Surrogate-model predictions

When the tetragonal Nb<sub>5</sub>Ge<sub>3</sub>(211)/monoclinic HfSe<sub>3</sub>(10-1) interface is calculated with ML-predicted r²SCAN+rVV10 (remark: this method failed a lab check: work of separation), the work of separation is 2.13 J/m^2.
When F-43m BN(110) on R-3m NiBr2(0001) is calculated with ML-predicted r²SCAN+rVV10, the work of separation is 0.28 J/m^2.
When the cubic HfRu(100)/tetragonal AlGaAs<sub>2</sub>(112) [zincblende (110)] interface is calculated with ML-predicted r²SCAN+rVV10 (remark: this method failed a lab check: work of separation), the work of separation is 3.31 J/m^2.
We ran ML-predicted r²SCAN+rVV10 on the tetragonal V<sub>5</sub>Si<sub>3</sub>(100)/tetragonal NbTe<sub>4</sub>(110) interface and found that its work of separation is 3.04 J/m^2.
When the orthorhombic Cr<sub>3</sub>C<sub>2</sub>(001)/tetragonal MnPt(001) interface is calculated with ML-predicted r²SCAN+rVV10, the work of separation is 4.8 J/m^2.
When the cubic Nb<sub>3</sub>Pt(110)/cubic YAg(110) interface is calculated with ML-predicted r²SCAN+rVV10, the work of separation is 3.5 J/m^2.
When the hexagonal Cd(0001)/cubic Li<sub>2</sub>Se(111) interface is calculated with ML-predicted r²SCAN+rVV10 (remark: this method failed a lab check: work of separation), the work of separation is 0.4 J/m^2.
When the trigonal Se(10-10)/tetragonal BaZrN<sub>2</sub>(001) interface is calculated with ML-predicted r²SCAN+rVV10, the work of separation is 0.76 J/m^2.
When the rhombohedral Ba<sub>2</sub>NF(0001)/cubic CdF<sub>2</sub>(111) interface is calculated with ML-predicted r²SCAN+rVV10, the work of separation is 1.34 J/m^2.
We ran ML-predicted r²SCAN+rVV10 on the hexagonal Ru<sub>7</sub>B<sub>3</sub>(0001)/rhombohedral SrSn<sub>2</sub>As<sub>2</sub>(0001) interface and found that its work of separation is 2.31 J/m^2.
When the hexagonal AlB<sub>2</sub>(0001)/cubic YbHg(100) interface is calculated with ML-predicted r²SCAN+rVV10, the work of separation is 3.35 J/m^2.
We ran ML-predicted r²SCAN+rVV10 on the cubic Ag(110)/cubic Sc<sub>4</sub>C<sub>3</sub>(110) interface (remark: this method failed a lab check: work of separation) and found that its work of separation is 1.79 J/m^2.